{"compound": "ZrMn3", "space_group": "P63/mmc", "method": "ML-r2SCAN meta-GGA", "resistivity at 300 K [μΩ cm]": 111}
{"compound": "CuPt3B", "space_group": "P6/mmm", "method": "ML-PBEsol+SOC", "resistivity at 300 K [μΩ cm]": 13}
{"compound": "Ti3Be2C4", "space_group": "R-3m", "method": "ML-r2SCAN meta-GGA", "resistivity at 300 K [μΩ cm]": 13}
{"compound": "orthorhombic IrSi", "space_group": "Cmcm", "method": "ML-PBEsol+SOC", "resistivity at 300 K [μΩ cm]": 26}
{"compound": "Zr6VN", "space_group": "P-31c", "method": "ML-r2SCAN meta-GGA", "resistivity at 300 K [μΩ cm]": 178}
{"compound": "tetragonal Pd4S3Si", "space_group": "P4/mmm", "method": "ML-GGA-PBEsol", "resistivity at 300 K [μΩ cm]": 42}
{"compound": "cubic LiIrAl2", "space_group": "Fm-3m", "method": "ML-GGA-PBEsol", "resistivity at 300 K [μΩ cm]": 9}
{"compound": "Cu5Zn2", "space_group": "C2/c", "method": "ML-r2SCAN meta-GGA", "resistivity at 300 K [μΩ cm]": 4.0}